Estimated by a model fitted to DFT

| Compound | Symmetry | System | Theory | Remark | Result |
|---|---|---|---|---|---|
| wurtzite GaN | P63mc | Y on Ga's site next to interstitial Na | ML-predicted HSE | - | binding energy (positive if they attract) (Y_Ga(0) + Na_i(+1) → Y_Ga–Na_i(+1)) 0.12 eV |
| monoclinic HfO2 | P21/c | Y on Hf's site next to interstitial O | ML-HSE | shallow levels aren't counted | transition level above valence band (0/-1) 1.21 eV |
| SiC | P63mc | In migration by the interstitial mechanism, 4H, charge +1 | ML-predicted r²SCAN | - | migration barrier 2.21 eV |
| hexagonal lanthanum sesquioxide | - | hydrogen interstitial adjacent to beryllium incorporated on the lanthanum sublattice | surrogate HSE | shallow levels aren't counted | transition level below conduction band (+2/0) 4.35 eV |
| m-zirconium(IV) oxide | - | germanium incorporated on the zirconium sublattice adjacent to carbon incorporated on the zirconium sublattice | ML-estimated HSE | - | binding energy (positive if they attract) (between neutral defects) 0.79 eV |
| MgO (magnesium monoxide) | - | diffusion of the B_Mg-Va_Mg complex, singly negative | ML-HSE | - | migration barrier 2.14 eV |
| ZnO (zinc monoxide) | - | nitrogen incorporated on the oxygen sublattice adjacent to beryllium incorporated on the zinc sublattice | ML-predicted HSE | - | binding energy (positive if they attract) (Be_Zn(0) + N_O(-1) → Be_Zn–N_O(-1)) -0.04 eV |
| low quartz (silicon(IV) oxide) | - | interstitial oxygen adjacent to potassium incorporated on the silicon sublattice | estimated HSE | - | binding energy (positive if they attract) (K_Si(+1) + O_i(0) → K_Si–O_i(+1)) 2.89 eV |
| beta-Si3N4 | P63/m | P on N's site next to Sn on Si's site | ML-estimated HSE | - | binding energy (positive if they attract) (between neutral defects) 0.18 eV |
| β-gallium sesquioxide | C2/m | zinc incorporated on the gallium sublattice adjacent to indium incorporated on the gallium sublattice | ML-HSE | - | binding energy (positive if they attract) (Fermi level at the host's own trapped hole's level) 0.01 eV |
| bixbyite In2O3 | Ia-3 | Cd on In's site next to Zn on In's site | surrogate HSE | - | binding energy (positive if they attract) (Fermi level at the conduction band's bottom) -0.33 eV |
| AlN (aluminium nitride) | - | tin incorporated on the aluminum sublattice adjacent to rhenium incorporated on the aluminum sublattice | ML-HSE | shallow levels aren't counted | transition level above valence band (+1/0) 3.92 eV |
| ZnTe (zinc telluride) | - | gallium interstitial migration, singly negative | ML-estimated r²SCAN | - | migration barrier 0.87 eV |
| tetragonal SnO2 (tin(IV) oxide) | P4_2/mnm | germanium interstitial migration, rutile, net charge 0 | ML-r²SCAN | - | migration barrier 0.68 eV |
| tetragonal TiO2 (titanium(IV) oxide) | P4_2/mnm | iron interstitial migration, rutile, triply positive | ML-estimated HSE | - | migration barrier 1.28 eV |
| wurtzite beryllium monoxide | P6_3mc | nitrogen interstitial adjacent to chlorine incorporated on the oxygen sublattice | ML-predicted HSE | shallow levels aren't counted | transition level above valence band (+3/+2) 0.58 eV |
| α-quartz germanium(IV) oxide | - | zinc incorporated on the germanium sublattice adjacent to nitrogen incorporated on the oxygen sublattice | estimated HSE | - | binding energy (positive if they attract) (N_O(0) + Zn_Ge(-2) → N_O–Zn_Ge(-2)) 0.12 eV |
| zinc-blende ZnSe | F-43m | Cl on Se's site next to interstitial C | ML-HSE | shallow levels aren't counted | transition level above valence band (+2/+1) 0.08 eV |
| α-aluminum(III) oxide | - | vacant aluminum site adjacent to iron incorporated on the aluminum sublattice | surrogate HSE | shallow levels aren't counted | transition level above valence band (-1/-2) 1.89 eV |
| 2H-tungsten(IV) selenide | - | phosphorus incorporated on the selenium sublattice adjacent to copper incorporated on the tungsten sublattice | estimated HSE | - | binding energy (positive if they attract) (Cu_W(0) + P_Se(0) → Cu_W–P_Se(0)) 0.76 eV |
| 2H-WS2 | P63/mmc | Be on W's site next to Sc on W's site | ML-predicted HSE | - | binding energy (positive if they attract) (Be_W(0) + Sc_W(-1) → Be_W–Sc_W(-1)) 0.88 eV |
| cubic C (carbon) | Fd-3m | manganese interstitial adjacent to substitutional zinc | ML-estimated HSE | - | binding energy (positive if they attract) (Zn_C(-2) + Mn_i(+1) → Zn_C–Mn_i(-1)) 3.7 eV |
| cubic zinc monosulfide | - | nitrogen incorporated on the sulfur sublattice adjacent to bromine incorporated on the sulfur sublattice | surrogate HSE | - | binding energy (positive if they attract) (Br_S(+1) + N_S(-1) → Br_S–N_S(0)) 0.57 eV |
| tetragonal HfSiO4 (hafnium(IV) silicate) | I4_1/amd | platinum interstitial migration, zircon-type, singly positive | ML-predicted r²SCAN | - | migration barrier 0.84 eV |
| c-boron monoarsenide | - | silicon incorporated on the arsenic sublattice adjacent to niobium incorporated on the boron sublattice | surrogate HSE | shallow levels aren't counted | transition level below conduction band (0/-1) 0.16 eV |
| GaAs (gallium monoarsenide) | - | hydrogen interstitial adjacent to beryllium incorporated on the gallium sublattice | ML-predicted HSE | - | binding energy (positive if they attract) (between neutral defects) 2.09 eV |
| Ge (germanium) | - | potassium interstitial adjacent to substitutional boron | ML-predicted HSE | - | binding energy (positive if they attract) (B_Ge(-1) + K_i(+1) → B_Ge–K_i(0)) 0.29 eV |
| HfZrO4 | Pc | I on O's site next to W on Hf's site, an ordered alloy | ML-estimated HSE | - | binding energy (positive if they attract) (I_O(-1) + W_Hf(-2) → I_O–W_Hf(-3)) 1.79 eV |
| monoclinic InGaZnO4 (indium gallium zinc oxide) | P2/m | cadmium incorporated on the zinc sublattice adjacent to aluminum incorporated on the zinc sublattice, ordered mixed crystal | estimated HSE | - | binding energy (positive if they attract) (Fermi level at the conduction band's bottom) 0.08 eV |
| Si (elemental silicon) | - | chromium interstitial migration, triply positive | ML-estimated r²SCAN | - | migration barrier 1.3 eV |
| h-boron nitride | - | vacant boron site adjacent to chlorine incorporated on the nitrogen sublattice | ML-HSE | - | binding energy (positive if they attract) (Cl_N(+1) + v_B(-1) → Cl_N–v_B(0)) 6.65 eV |
| zinc-blende SiGe | - | sodium interstitial adjacent to a beryllium interstitial, ordered mixed crystal | ML-estimated HSE | - | binding energy (positive if they attract) (between neutral defects) 0.33 eV |